Estimated by a model fitted to DFT

{"formula": "3C-SiC", "case": "+2 state of vacancy-mediated Zr_Si (V_Si partner)", "xc": "estimated HSE06", "migration barrier [eV]": 6.37}